Task: estimate the ML-r²SCAN with HSE06's shift result for indium-arsenic-tellurium glass (22 at.% In, 40 at.% As and 38 at.% Te) (remark: a learned potential made the glass; this method failed a lab check).
Answer: predicted Eg (Tauc) 0.69 eV

Q: What does ML-r²SCAN+rVV10 give for amorphous Y52Zr34Fe14 oxide (remark: a learned potential made the glass)?
A: The per-atom formation energy is -3.60 eV per atom.

Q: What does ML-r²SCAN and HSE06 give for hexagonal PuF₃ in P6₃/mmc?
A: The static relative permittivity is 12.9.

Q: What does ML-r²SCAN+rVV10 give for amorphous La77B23 oxide (remark: a learned potential made the glass)?
A: The Young's modulus of elasticity is 76 GPa.